* Pnma TiB(001) on I-4 ZnGa2S4(100): ML-r²SCAN+rVV10 with HSE06 band edges (remark: this method failed a lab check) Schottky barrier to the conduction band 1.37 eV
* Mo2N(101) deposited on BeO(11-20): ML-r²SCAN+rVV10 with HSE06 band edges (remark: this method failed a lab check) Schottky barrier to the conduction band 4.73 eV
* P42/mnm IrO2(101) on Pnma Sb2Se3(101): ML-r²SCAN+rVV10 with HSE06 band edges (remark: this method failed a lab check) Schottky barrier to the conduction band 0.68 eV
* WN(10-12) deposited on RhGaN2(010) (Pmc21) [wurtzite (10-10)]: ML-r²SCAN+rVV10 with HSE06 band edges (remark: this method failed a lab check) Schottky barrier to the conduction band 0.61 eV
* Pm-3m YZn(100) on Pnnm FeAs2(101), fit 2: ML-r²SCAN+rVV10 with HSE06 band edges (remark: this method failed a lab check) Schottky barrier to the conduction band 0.69 eV
* NiS(10-11) deposited on AuBr(001): ML-r²SCAN+rVV10 with HSE06 band edges (remark: this method failed a lab check) Schottky barrier to the conduction band 1.62 eV
* ScAl3(110) deposited on SrGa4O7(110): ML-r²SCAN+rVV10 with HSE06 band edges (remark: this method failed a lab check) Schottky barrier to the conduction band 0.23 eV
* HfIr3(100) deposited on KAs3(100) (I4/mcm): ML-r²SCAN+rVV10 with HSE06 band edges (remark: this method failed a lab check) Schottky barrier to the conduction band 1.01 eV
* Fd-3m YPt2(100) on Pmmm KAuO2(011): ML-r²SCAN+rVV10 with HSE06 band edges (remark: this method failed a lab check) Schottky barrier to the conduction band 0.91 eV
* CrB(021) deposited on InSe(0001) (P63/mmc): ML-r²SCAN+rVV10 with HSE06 band edges (remark: this method failed a lab check) Schottky barrier to the conduction band 0.44 eV
* TaN(10-10) (P-62m) deposited on Cu2ZnGeSe4(001): ML-r²SCAN+rVV10 with HSE06 band edges (remark: this method failed a lab check) Schottky barrier to the conduction band 0.20 eV
* TbHg(100) deposited on AgAlS2(101): ML-r²SCAN+rVV10 with HSE06 band edges (remark: this method failed a lab check; 4f levels left out) Schottky barrier to the conduction band 0.76 eV
* NbTe4(110) deposited on LaSF(001): ML-r²SCAN+rVV10 with HSE06 band edges (remark: this method failed a lab check) Schottky barrier to the conduction band 0.12 eV
* Au(110) deposited on Li3P(0001): ML-r²SCAN+rVV10 with HSE06 band edges (remark: this method failed a lab check) Schottky barrier to the conduction band 0.37 eV
* WB2(0001) deposited on orthorhombic BiVO4(010): ML-r²SCAN+rVV10 with HSE06 band edges (remark: this method failed a lab check) Schottky barrier to the conduction band 0.48 eV
* Pm-3m ScPt(110) on Fm-3m YN(100): ML-r²SCAN+rVV10 with HSE06 band edges (remark: this method failed a lab check) Schottky barrier to the conduction band -0.26 eV
* Sb(0001) deposited on RbF(100): ML-r²SCAN+rVV10 with HSE06 band edges (remark: this method failed a lab check) Schottky barrier to the conduction band 4.37 eV
* Ta2C(0001) deposited on CaIn2P2(0001): ML-r²SCAN+rVV10 with HSE06 band edges (remark: this method failed a lab check) Schottky barrier to the conduction band 1.17 eV
* P63/mmc C(0001) on R-3m Ge4As2Te7(0001): ML-r²SCAN+rVV10 with HSE06 band edges (remark: this method failed a lab check) Schottky barrier to the conduction band 0.17 eV
* Pr(0001) deposited on Ga4GeO8(20-1): ML-r²SCAN+rVV10 with HSE06 band edges (remark: this method failed a lab check; 4f levels left out) Schottky barrier to the conduction band 0.25 eV
* PdHg(111) deposited on Li2AgSb(110): ML-r²SCAN+rVV10 with HSE06 band edges (remark: this method failed a lab check) Schottky barrier to the conduction band 0.95 eV
* P63/mmc Co(0001) on Pmn21 Cu3PSe4(010): ML-r²SCAN+rVV10 with HSE06 band edges (remark: this method failed a lab check) Schottky barrier to the conduction band 0.50 eV
* HoHg(100) deposited on YScO3(001): ML-r²SCAN+rVV10 with HSE06 band edges (remark: this method failed a lab check; 4f levels left out) Schottky barrier to the conduction band 1.82 eV
* CuSe2(010) deposited on RbHoO2(10-14): ML-r²SCAN+rVV10 with HSE06 band edges (remark: this method failed a lab check; 4f levels left out) Schottky barrier to the conduction band 3.94 eV
* Fm-3m Cu(100) on P-3m1 Ge2Sb2Te5(0001): ML-r²SCAN+rVV10 with HSE06 band edges (remark: this method failed a lab check) Schottky barrier to the conduction band -0.03 eV
* RuO2(110) deposited on AlAs(110): ML-r²SCAN+rVV10 with HSE06 band edges (remark: this method failed a lab check) Schottky barrier to the conduction band 1.17 eV
* ZrN(100) deposited on La2SiO5(010): ML-r²SCAN+rVV10 with HSE06 band edges (remark: this method failed a lab check) Schottky barrier to the conduction band 1.28 eV
* Ni3Sn4(001) deposited on GeSe(100): ML-r²SCAN+rVV10 with HSE06 band edges (remark: this method failed a lab check) Schottky barrier to the conduction band 0.70 eV
* ScRh3(110) deposited on AlSb(100): ML-r²SCAN+rVV10 with HSE06 band edges (remark: this method failed a lab check) Schottky barrier to the conduction band 1.07 eV
* WC(10-10) deposited on SnTe(110): ML-r²SCAN+rVV10 with HSE06 band edges (remark: this method failed a lab check) Schottky barrier to the conduction band 0.33 eV
* Mo(111) deposited on HfS2(0001): ML-r²SCAN+rVV10 with HSE06 band edges (remark: this method failed a lab check) Schottky barrier to the conduction band 0.23 eV
* Fm-3m Pb(111) on P63mc ZnS(0001)A [4H polytype]: ML-r²SCAN+rVV10 with HSE06 band edges (remark: this method failed a lab check) Schottky barrier to the conduction band 1.59 eV